A fitted model's guesses for possibly hypothetical materials.

C21H16O (P-1) by ML-r²SCAN+rVV10 => hole eff. mass 9 m0
CsRbAgNbS4 (C2/c) by ML-r²SCAN+rVV10, without spin-orbit coupling, averaged at 300 K, over all directions => average hole effective mass 2.4 m0
AlSiS (R-3m) by ML-r²SCAN+rVV10 => hole eff. mass 0.5 m0
CaWON2 (P1) by ML-r2SCAN => hole eff. mass 1.1 m0
C26H18O4 (P-1) by ML-r²SCAN+rVV10 => hole eff. mass 6 m0
Ba2ZrPuO6 (C2/c) by ML-r²SCAN+U => hole eff. mass 8 m0
BaSm2Mo4O16 (C2/c) by ML-r2SCAN => hole eff. mass 6 m0
MgTi4(PO4)6 (R-3) by ML-r²SCAN+U => hole eff. mass 7 m0
RaCrVO5 (C2/c) by ML-r²SCAN+U => hole eff. mass 4 m0
Pb2Cl3F (C2/m) by ML-r²SCAN+rVV10 => hole eff. mass 2.3 m0
Tl2DyCl5 (P-1) by ML-r²SCAN+rVV10 => hole eff. mass 1.6 m0
CdInReCl6 (C2) by ML-r²SCAN+U+rVV10 => hole eff. mass 2.4 m0
KLaCr2O8 (P-3m1) by ML-r2SCAN => hole eff. mass 4 m0
Rb8Ac4Y3AlO16 (P-1) by ML-r2SCAN => hole eff. mass 3 m0
beta-NaFeO2-type MgSnN2 by ML-r2SCAN => hole eff. mass 1.5 m0
Rb2AgZnF6 (I4/mmm) by ML-r2SCAN => hole eff. mass 1.9 m0